Machine-learning estimates, not calculations

Calculations on Pm-3m Sr3SnO(100) covered by P-6m2 MoP(10-10) with surrogate r2SCAN+rVV10 yield a work per unit area to separate the interface into two free surfaces of 2.11 J m⁻². With surrogate r2SCAN+rVV10, we obtain for Cmcm SrSn(001) covered by Fd-3m LiZn(100) a work per unit area to separate the interface into two free surfaces of 1.17 J m⁻². With surrogate r2SCAN+rVV10, we obtain for Pnma SrIn2O4(100) covered by P6/mmm BaAg5(0001) (remark: this method failed a lab check: work of separation) a work per unit area to separate the interface into two free surfaces of 2.08 J m⁻². Calculations on I4/mcm Mo5Ge3(110) covered by Pbcn V2C(010) with surrogate r2SCAN+rVV10 yield a work per unit area to separate the interface into two free surfaces of 4.87 J m⁻². Calculations on Pbam Ca2SnO4(010) covered by Fm-3m Au(110) with surrogate r2SCAN+rVV10 (remark: this method failed a lab check: work of separation) yield a work per unit area to separate the interface into two free surfaces of 1.29 J m⁻². Calculations on R-3m Th3N4(0001) covered by P-6m2 WC(11-20) with surrogate r2SCAN+rVV10 (remark: this method failed a lab check: work of separation) yield a work per unit area to separate the interface into two free surfaces of 2.62 J m⁻². Calculations on R3m BaTiO3(11-20) covered by P4/nmm BiOCl(001) with surrogate r2SCAN+rVV10 yield a work per unit area to separate the interface into two free surfaces of 0.44 J m⁻². With surrogate r2SCAN+rVV10, we obtain for I4/mcm Zr2Si(001) on R-3m NaErS2(0001) (remark: this method failed a lab check: work of separation) a work per unit area to separate the interface into two free surfaces of 1.3 J m⁻². Calculations on Pnma TiB(101) covered by Cmcm ZrSi(001) with surrogate r2SCAN+rVV10 yield a work per unit area to separate the interface into two free surfaces of 3.22 J m⁻². Calculations on R-3m RbErS2(0001) covered by Pnma Ru4Si3(001) with surrogate r2SCAN+rVV10 (remark: this method failed a lab check: work of separation) yield a work per unit area to separate the interface into two free surfaces of 0.38 J m⁻². With surrogate r2SCAN+rVV10, we obtain for the Sr(001)/Ni2Si(100) (Co2Si type) interface (remark: this method has passed no lab check, and failed one on pairs that react) a reversible work per unit area to separate the interface into two free surfaces of 2.11 J m⁻². Calculations on I4/mmm Sr2ZnN2(110) covered by P-3m1 SrZn2As2(10-11) with surrogate r2SCAN+rVV10 yield a work per unit area to separate the interface into two free surfaces of 0.85 J m⁻².